Surrogate-model predictions for real and hypothetical materials (not first-principles results):

[ML-r²SCAN] cubic Ce3Ni6Ge2 [Im-3m]: volume-normalized absorption cross section of a small nanosphere in water (400–700 nm) = 14.5 μm²/μm³
[ML-r²SCAN] hexagonal TmRh3Ni2 [P6/mmm]: volume-normalized absorption cross section of a small nanosphere in water (400–700 nm) = 13.3 μm²/μm³
[ML-r²SCAN] orthorhombic CaNi5Ga2 [Immm]: volume-normalized absorption cross section of a small nanosphere in water (400–700 nm) = 19.4 μm²/μm³
[ML-r²SCAN] tetragonal Ti3Mn2Ir [P4/mmm]: volume-normalized absorption cross section of a small nanosphere in water (400–700 nm) = 8.81 μm²/μm³
[ML-r²SCAN] hexagonal Mg5Ag4 [P6_3/mcm]: volume-normalized absorption cross section of a small nanosphere in water (400–700 nm) = 11.3 μm²/μm³
[ML-r²SCAN] Ba6RhAu2 [P21/c]: volume-normalized absorption cross section of a small nanosphere in water (400–700 nm) = 38.0 μm²/μm³
[ML-r²SCAN] orthorhombic LaY12In12Pd [Pmmn]: volume-normalized absorption cross section of a small nanosphere in water (400–700 nm) = 16.1 μm²/μm³
[ML-r²SCAN] rhombohedral Zr4Al3Si3NiPt [R-3m]: volume-normalized absorption cross section of a small nanosphere in water (400–700 nm) = 12.6 μm²/μm³